# Surrogate-model predictions for real and hypothetical materials

We ran ML-r2SCAN+rVV10 with HSE06 band edges on monolayer MoSSe (Se side down) on RhTe2 (remark: this method failed a lab check) and found that its n-type Schottky barrier height is 1.19 eV. When 1L-GaTe in contact with nickel (111) is calculated with ML-r2SCAN+rVV10 with HSE06 band edges (remark: this method failed a lab check), the n-type Schottky barrier height is 0.70 eV. We ran ML-r2SCAN+rVV10 with HSE06 band edges on monolayer Sb2Te3 on Ca2N (remark: this method failed a lab check) and found that its n-type Schottky barrier height is -0.28 eV. We ran ML-r2SCAN+rVV10 with HSE06 band edges on 1L-SnO in contact with gold (110) (remark: this method failed a lab check) and found that its n-type Schottky barrier height is 1.60 eV. We ran ML-r2SCAN+rVV10 with HSE06 band edges on 1L-Bi2Se3 in contact with cobalt (0001) (remark: this method failed a lab check) and found that its n-type Schottky barrier height is -0.80 eV. We ran ML-r2SCAN+rVV10 with HSE06 band edges on 1L-MoSi2N4 in contact with lead (111) (remark: this method failed a lab check) and found that its n-type Schottky barrier height is 0.11 eV. We ran ML-r2SCAN+rVV10 with HSE06 band edges on 1L-SnSe2 in contact with silver (100) (remark: this method failed a lab check) and found that its n-type Schottky barrier height is 0.01 eV. When monolayer WSe2 on ZrSiS is calculated with ML-r2SCAN+rVV10 with HSE06 band edges (remark: this method failed a lab check), the n-type Schottky barrier height is 1.35 eV.